Formula & Space group & System & Method & Remark & Result \\
\hline
hafnium manganese selenide HfMnSe & Pnma, #62 & Mn and Hf on each other's sites, charge: 0 & ML-r2SCAN & - & ΔE for site exchange of a nearby atom pair 1.83 eV \\
intermetallic V₂Ni₃Ru & Cmmm, #65 & - & ML-r2SCAN & - & modulus of rigidity 97 GPa \\
Cs₂NaAsF₆ & Fm3̄m, #225 & - & ML-HSE06 & - & high-frequency relative permittivity 2.41 \\
KSb₃O₆ & I4̄, #82 & - & ML-HSE06 & - & predicted band gap Eg 3.75 eV \\
glassy Ta–Na–O (24.3 at.% Ta, 9.9 at.% Na and 65.8 at.% O) & - & - & ML-r2SCAN & a learned potential made the glass & static relative permittivity εr 16.2 \\
rubidium sodium actinium bromide RbNa₂AcBr₆ & R3, #146 & - & ML-r2SCAN+rVV10 & - & hole effective mass 9.3 m_e \\
Mn₄Si₂PdO₁₄ & Imm2, #44 & - & ML-r2SCAN+rVV10 & - & predicted band gap Eg 0.94 eV \\
BaGa/alumina & - & - & ML-r2SCAN & a learned potential made the glass & unrelaxed work of separation 1.90 J m-2 \\
zirconium nitride ZrN & P6₃/mmc, #194 & (202̄3) surface & ML-r2SCAN & - & E_surf 2.17 J m-2 \\
Cr2Ni3Si & P63/mmc & (11-24) surface & ML-r2SCAN & - & E_surf 2.41 J m-2 \\
glassy AlSe (atomic ratio Al:Se = 13:87) & - & - & ML-r2SCAN+rVV10 & a learned potential made the glass & formation energy per atom -0.16 eV per atom \\
Pd5B2 on 4H-SiC(0001) & - & - & ML-r2SCAN with HSE06 band edges & this method failed a lab check & n-type Schottky barrier 1.51 eV \\
Y6ScTe2Se6 & I4/mmm & - & ML-r2SCAN & - & formation enthalpy -1.94 eV per atom \\
HgTeS₃ & P2₁, #4 & (201̄) surface & ML-r2SCAN+rVV10 & - & IP 5.83 eV \\
RaNaTbPS₅ & P1̄, #2 & sodium interstitial & ML-r2SCAN+rVV10 with HSE06 band edges & further charges may be stable; 4f levels left out & ε(0/+) − Ev 2.78 eV \\
calcium holmium tantalum oxide Ca₂HoTaO₆ & P2₁/c, #14 & - & ML-r2SCANh & - & static dielectric constant 30.1 \\